# Predictions of a model fitted to DFT for real and hypothetical materials

ML PtTe2/PtTe by ML-r2SCAN+rVV10 with HSE06 band edges (remark: this method failed a lab check) => n-type Schottky barrier 0.79 eV
ML ZrNCl/Ti(10-10) by ML-r2SCAN+rVV10 with HSE06 band edges (remark: this method failed a lab check) => n-type Schottky barrier -0.23 eV